This document contains no calculations or measurements, only machine-learned estimates of what each named method would give. Some random noise has been added.

Modelling the first-neighbour pair formed by a single Li interstitial and Br at a site normally held by Ge in germanium with ML-estimated HSE06, one finds that the binding energy (cost of moving the two defects far apart, all species neutral) is 1.29 eV.
The ML-estimated HSE06 value of the incremental interstitial binding energy for an interstitial Cr atom bound to a vacant site bordered by three In in substitutional positions in silicon (remark: all defects neutral) is 1.8 eV.
Density functional theory with ML-estimated HSE06 puts the binding energy (cost of moving the two defects far apart, all species neutral) for substitutional Ta with a single H interstitial as its nearest neighbour in Si (Fd-3m) at 1.8 eV.
What does ML-estimated HSE06 give for the defect-pair binding energy (all species neutral, positive for attraction) of the nearest-neighbour configuration of Ni at a site normally held by Ge and a single La atom replacing Ge in SiGe? 1.2 eV.
ML-estimated HSE06 predicts the pair binding strength (energy by which the neutral pair lies below its separate neutral constituents) for interstitial Zn and Ti on the Ge sublattice side by side in Ge to be 1.31 eV.
In the ML-estimated HSE06 description of SiGe, ordered as zinc blende (the real alloy is random) containing substitutional B on the Si site and one Cr atom in place of a host Ge atom as nearest neighbours, the neutral-pair binding energy is 0.4 eV.
The pair binding energy (neutral charge states, negative if unbound) obtained with ML-estimated HSE06 for the first-neighbour pair formed by substitutional Co on the Ge site and one Ag atom in an interstitial position in SiGe, ordered as zinc blende (the real alloy is random) is about 1.69 eV.
For reference, the ML-estimated HSE06 pairwise binding energy for the S-on-Ge substitution immediately neighbouring Ba occupying one Ge site in SiGe, ordered as zinc blende (the real alloy is random) (remark: all defects neutral) is about 2.54 eV.
The ML-estimated HSE06 value of the interstitial binding energy (relative to the existing neutral cluster and a distant neutral interstitial, positive if bound) for the complex formed when interstitial Fe joins the vacancy-centred B2V cluster in germanium is 3.8 eV.
Result for SiGe, ordered as zinc blende (the real alloy is random) containing the In_Ge substitutional defect and substitutional N on the Ge site as nearest neighbours, ML-estimated HSE06 level, neutral-pair binding energy (positive when the pair is more stable than its separate neutral parts): about 1.4 eV.
